Machine-learning estimates, not calculations

As_i migration in wurtzite aluminum nitride (P6_3mc) (singly positive) was studied in ML-predicted HSE, where its migration barrier equals 1.26 eV.
Within ML-HSE, the oxygen vacancy adjacent to a lithium interstitial (V_O–Li_i) in beta-gallium oxide is found to have an association energy (positive = bound) for neutral pair from neutral constituents of 0.17 eV.
Within ML-HSE, a gallium-on-zinc antisite defect adjacent to gallium-site rhenium (Ga_Zn–Re_Ga) in monoclinic IGZO (P2/m) (alloy in an ordered configuration) is found to have an association energy (positive = bound) for (Ga_Zn–Re_Ga)^{•••••} formed from Ga_Zn^{•} + Re_Ga^{••••} of -1.44 eV.
The complex formed by F substituting for O and B substituting for Zn in wurtzite ZnO (P6₃mc, no. 186) was studied in estimated HSE, where its association energy (positive = bound) for EF = Ev + Eg/2 equals -0.25 eV.
Within surrogate HSE, zinc-site strontium adjacent to a copper interstitial (Sr_Zn–Cu_i) in zinc-blende ZnTe (remark: shallow levels aren't counted) is found to have an ε(-/+) − Ev of 1.95 eV.
Within ML-predicted HSE, interstitial F next to interstitial K in 4H-SiC (P63mc) (remark: shallow levels aren't counted) is found to have an ε(0/2+) − Ev of 0.55 eV.
Within ML-predicted HSE, zirconium-site calcium adjacent to hafnium-site scandium (Ca_Zr–Sc_Hf) in monoclinic HZO (Pc) (alloy in an ordered configuration) is found to have an association energy (positive = bound) for EF = Ev + Eg/2 of -0.27 eV.
Ba_i migration in rutile titanium dioxide (P4_2/mnm) (doubly positive) was studied in ML-estimated r²SCAN, where its migration barrier equals 1.59 eV.
Within ML-predicted HSE, tin-site calcium adjacent to tin-site lutetium (Ca_Sn–Lu_Sn) in rutile tin dioxide (P4_2/mnm) is found to have an association energy (positive = bound) for (Ca_Sn–Lu_Sn)′ formed from Ca_Sn^{×} + Lu_Sn′ of 0.75 eV.
Within ML-predicted HSE, lanthanum-site silicon adjacent to oxygen-site silicon (Si_La–Si_O) in hexagonal lanthanum oxide is found to have an association energy (positive = bound) for EF = Ev + Eg/2 of 1.83 eV.
Gallium-site lithium adjacent to the gallium vacancy (Li_Ga–V_Ga) in hexagonal gallium nitride was studied in surrogate HSE (remark: shallow levels aren't counted), where its ε(-/0) − Ev equals 1.27 eV.
Molybdenum-site calcium adjacent to a lithium interstitial (Ca_Mo–Li_i) in molybdenite (molybdenum disulfide) (P6_3/mmc) was studied in surrogate HSE, where its association energy (positive = bound) for neutral pair from neutral constituents equals 1.88 eV.
Oxygen-site chlorine adjacent to titanium-site phosphorus (Cl_O–P_Ti) in antiferrodistortive strontium titanate was studied in surrogate HSE, where its association energy (positive = bound) for (Cl_O–P_Ti)^{••} formed from Cl_O^{•} + P_Ti^{•} equals 0.24 eV.
Hafnium-site lutetium adjacent to a chromium interstitial (Lu_Hf–Cr_i) in baddeleyite-type hafnium oxide was studied in surrogate HSE, where its association energy (positive = bound) for neutral pair from neutral constituents equals 3.72 eV.
Oxygen-vacancy-assisted migration of oxygen-site arsenic in monoclinic zirconia (P2_1/c) (singly positive) was studied in ML-predicted HSE, where its migration barrier equals 2.64 eV.
Within ML-predicted HSE, tungsten-site gallium adjacent to tungsten-site rhenium (Ga_W–Re_W) in tungstenite (tungsten disulfide) (P6_3/mmc) (remark: shallow levels aren't counted) is found to have an Ec − ε(-/0) of 1.44 eV.
Substitutional phosphorus adjacent to substitutional zirconium (P_Si–Zr_Si) in diamond cubic silicon was studied in ML-predicted HSE, where its association energy (positive = bound) for (P_Si–Zr_Si)^{•} formed from P_Si^{•} + Zr_Si^{×} equals 0.39 eV.
Within ML-predicted HSE, oxygen-site sulfur adjacent to indium-site silicon (S_O–Si_In) in bixbyite indium oxide (remark: shallow levels aren't counted) is found to have an ε(5+/7+) − Ev of 0.43 eV.
Vanadium migration by the interstitial mechanism in Ge (Fd-3m) (diamond-cubic, charge 0) was studied in surrogate r²SCAN, where its migration barrier equals 0.96 eV.
Cl migration by the vacancy mechanism in AlAs (F-43m) (zinc-blende, on As's site, paired with a vacancy of As, charge +3) was studied in surrogate HSE, where its migration barrier equals 2.42 eV.
Zr_i migration in zinc-blende gallium antimonide (F-43m) (doubly positive) was studied in ML-estimated HSE, where its migration barrier equals 1.62 eV.
Within ML-estimated HSE, gallium-site boron adjacent to indium-site lanthanum (B_Ga–La_In) in CuAu-I ordered InGaAs2 (P-4m2) (alloy in an ordered configuration) is found to have an association energy (positive = bound) for (B_Ga–La_In)^{×} formed from B_Ga^{×} + La_In^{×} of 0.19 eV.
As_i migration in rutile germanium dioxide (P4_2/mnm) (singly positive) was studied in ML-estimated r²SCAN, where its migration barrier equals 0.99 eV.
Within estimated HSE, zinc-site aluminum adjacent to zinc-site indium (Al_Zn–In_Zn) in zinc-blende ZnS (F-43m) (remark: shallow levels aren't counted) is found to have an ε(+/2+) − Ev of 2.76 eV.